Estimated by a model fitted to DFT

zinc-blende InP, Sc on In's site next to Sn on In's site by ML-estimated HSE06 => binding energy with the Fermi level at mid-gap -0.01 eV
garnet Y3Al5O12, Fe_int(+2) by ML-estimated r2SCAN => migration energy 0.76 eV
monoclinic HfO2 (space group P21/c), substitutional nitrogen on the oxygen sublattice next to a nitrogen atom at an interstitial site by ML-HSE06 (remark: shallow levels aren't counted) => thermodynamic +4/+2 level above the valence band 1.02 eV
wurtzite GaN, Hf atom occupying a Ga site beside Fe at a Ga site by ML-estimated HSE06 (remark: shallow levels aren't counted) => (+1/0) level measured from the valence band maximum 2.14 eV
alpha-Al2O3 (space group R-3c), complex of magnesium substituting for aluminum and a sodium atom occupying an aluminum site by ML-predicted HSE06 => binding energy (positive if they attract) (Mg_Al(0) + Na_Al(+1) → Mg_Al–Na_Al(+1)) 0.93 eV
A-La2O3, arsenic atom occupying an oxygen site next to substitutional silicon on the lanthanum sublattice by ML-predicted HSE06 (remark: shallow levels aren't counted) => distance of the +6/+4 level below the conduction band 3.62 eV
HfSiO4 (space group I41/amd), B on Si's site next to Na on Si's site by estimated HSE06 => neutral-state association energy 1.7 eV
monoclinic ZrO2, La on Zr's site next to interstitial Be by ML-estimated HSE06 => pair binding energy at total charge +2 0.26 eV
zinc-blende BAs, Zr on B's site next to interstitial F by surrogate HSE06 (remark: shallow levels aren't counted) => transition level above valence band (+2/0) 0.05 eV
4H-SiC (space group P6<sub>3</sub>mc), defect pair of C-site B and vanadium at an interstitial site by ML-estimated HSE06 hybrid DFT => binding energy (positive if they attract) (B_C(-1) + vanadium_i(0) → B_C–vanadium_i(-1)) 0.38 eV
quartz-type GeO2, sulfur on the oxygen site paired with a potassium interstitial by ML-HSE06 (remark: shallow levels aren't counted) => depth of the +1/-1 level below the CBM 0.78 eV
crystalline InGaZnO4, with Ga and Zn ordered in rows, Co atom at an interstitial site with charge +1 by ML-r2SCAN => hopping barrier for long-range diffusion 0.53 eV
bixbyite In2O3 (space group Ia-3), Te on O's site next to interstitial F by ML-HSE06 => binding energy (Fermi level at the conduction band's bottom) 0.42 eV
β-Si3N4, Te on the N sublattice in the first coordination shell of the Si-on-N substitution by ML-predicted HSE06 => binding energy (positive if they attract) (Si_N(+1) + Te_N(+1) → Si_N–Te_N(+2)) -0.02 eV
diamond, In_C-C_i pair by ML-predicted HSE06 (remark: shallow levels aren't counted) => -1/-2 ionization level above the VBM 4.39 eV
GaSb (space group F-43m), Ni migration by the interstitial mechanism, zinc-blende, charge +2 by ML-r2SCAN => migration enthalpy 0.57 eV